A machine-learned model estimated all of the following values to approximate the stated functional; they are not calculations or measurements. Some random noise has been added.

For a system consisting of arsenic at a site normally held by Si in the interfacial region of Hf5Ga3 (relaxed from COD 1523286)/SiGe(110) (remark: an idealized interface), the ML-r²SCAN segregation energy per dopant atom is -1.1 eV.
System: a Sb–Sn defect pair (Sb_{O}–Sn_{N}) in orthorhombic Si₂N₂O (disilicon dinitride oxide) (Cmc2₁, no. 36); functional: ML-HSE; pairing energy (> 0 is attractive) for neutral pair from neutral constituents: 1.5 eV.
According to ML-r2SCAN+rVV10, the relaxed work of separation (cost per unit area of detaching the film, with the impurity on the more favourable face) for B-terminated TaB2(0001) coated with Cu(111), with silicon at a coverage of 0.77 ML at the boundary (remark: this method has passed no lab check, and failed one on pairs that react) equals 1.6 J m⁻².
Applied to a vacancy of Ge next to interstitial Au in zinc-blende SiGe (F-43m, an ordered alloy), ML-HSE gives the binding energy (neutral pair from neutral constituents, > 0 is attractive) as 3.7 eV.
ML-r2SCAN+rVV10 predicts the relaxed work of separation (cost per unit area of detaching the film, with the impurity on the more favourable face) for Ni(111) on RuO2(100) with chlorine at a dose of 1.3e15 cm^-2 where the two meet (remark: this method has passed no lab check, and failed one on pairs that react) to be 1.0 J m⁻².
This section concerns the Zr2Cu/Si(100) interface with a single boron interstitial (remark: an idealized interface), whose interfacial segregation energy (energy at the preferred interface site, taking the semiconductor interior as zero) in ML-r²SCAN is -4.73 eV.
Next is a Ga–Ni defect pair (Ga_La–Ni_i) in A-La2O3, where ML-HSE puts the association energy (neutral pair from neutral constituents, isolated defects minus complex) at 1.7 eV.
For F_i-Sc_Ga in beta-Ga2O3, we find the ML-HSE binding energy of the complex for neutral defects (isolated defects minus complex) to be 1.77 eV.
Result for the P_Si substitutional defect where ScAg (relaxed from COD 1509537) meets SiGe(100) (remark: an idealized interface), ML-r²SCAN level, dopant segregation energy (best interface site relative to the semiconductor interior, negative if the interface is preferred): -1.5 eV.
What does ML-r²SCAN give for the interfacial work of separation (both surfaces relaxed, impurity retained by the one that binds it more strongly) of AgMg(110)/N-terminated Ta2N(11-21) with 2.9 atoms of fluorine per square nanometre between film and substrate (remark: not checked against measurements)? about 0.8 J m⁻².
We report the ML-HSE binding energy Eb (neutral defects, isolated defects minus complex) for the Ba_W–N_i complex in 2H-tungsten disulphide as 1.41 eV.
Based on ML-HSE, the pairing energy for neutral defects (positive = bound) for an aluminum–zinc defect pair (Al(Hf)–Zn(i)) in hafnon (HfSiO4) is estimated at about 6.75 eV.
At the ML-r²SCAN level, the segregation energy (final minus initial energy as the dopant leaves the semiconductor interior for the best interface site) for carbon substituting for Si at the ErBi/Si(110) interface (remark: an idealized interface) is about -1.3 eV.
